Calculated results with some random noise added

When C on O's site next to N on O's site in HfZrO4 [Pc] (an ordered alloy) is calculated with approximate HSE06 (remark: the host may rearrange around C_O–N_O(+7); C_O–N_O(+7) may not be converged; C_O–N_O(+5) may not be converged; a level of C_O–N_O may be missing), the ε(+7/+5) referenced to the valence band edge is 0.54 eV.

When a N_i interstitial in 4H-SiC is calculated with approximate HSE06 (remark: N_i can rearrange into a lower defect), the location of ε(+1/0) above the valence band edge is 0.74 eV.